Rough figures, taken from calculations and perturbed at random

## polar orthorhombic HfO2, F occupying one O site with substitutional C on the O site as its nearest neighbour
approximate HSE06 results
remark: the host may rearrange around C_O–F_O(+7); C_O–F_O(+7) may not be converged; the host may rearrange around C_O–F_O(+5); C_O–F_O(+5) may not be converged
location of ε(+7/+5) above the valence band edge: 1.76 eV